| formula | space group | functional | elastic constant (C13) [GPa] |
|---|---|---|---|
| ThIrFeP₂ | I4̄m2 | ML-DFT (r2SCAN) | 118 |
| CoNi₂ | P6/mmm | ML-DFT (r2SCAN) | 123 |
| Li₃CuF₈ | R3̄m | ML-DFT (r2SCAN) | 31 |
| Co₃Ni | R3m | ML-DFT (r2SCAN) | 113 |
| Y₅Ga | Cmmm | ML-DFT (r2SCAN) | 33 |
| Pt₄AlGe₂Si | P2₁ | ML-DFT (r2SCAN) | 124 |
| Pd5GaSe | P4/mmm | ML-DFT (r2SCAN) | 132 |
| ScI3 | R-3 | ML-r2SCAN+rVV10 | 7 |
| AlPt₆Sn | P4/mmm | ML-DFT (r2SCAN) | 190 |
| ordered Mg₃BiAs₀.₅P₀.₅ | P2₁/m | ML-r2SCAN+rVV10 | 29 |
| Ba₂Pt₃O₈ | R3̄m | ML-DFT (r2SCAN) | 81 |
| SmMgZrAl₈Co₄ | P6̄2m | ML-DFT (r2SCAN) | 61 |
| La₃Al₂ | P4₂/mnm | ML-DFT (r2SCAN) | 28 |
| TiAl₁₅V₂Cu₁₂Ge₆ | C2/m | ML-DFT (r2SCAN) | 69 |
| V₅Pd | Cmmm | ML-DFT (r2SCAN) | 137 |
| Sc₃Nb₃Si₄C | Immm | ML-DFT (r2SCAN) | 74 |
| Ba₃YPtClO₉ | C2/m | ML-DFT (r2SCAN) | 69 |
| ScNiAu6 | P4/mmm | ML-DFT (r2SCAN) | 132 |
| V2AuSi | P4/mmm | ML-DFT (r2SCAN) | 118 |
| La₄InMg₃ | Pmm2 | ML-DFT (r2SCAN) | 23 |
| SrTiPdAs₂ | I4̄m2 | ML-DFT (r2SCAN) | 52 |
| Ca4NiZn3 | Pmm2 | ML-DFT (r2SCAN) | 27 |
| Sr₂Ni₄AsP₆ | I4/mmm | ML-DFT (r2SCAN) | 65 |
| Mg₃Pt₄Sb | R3̄m | ML-DFT (r2SCAN) | 89 |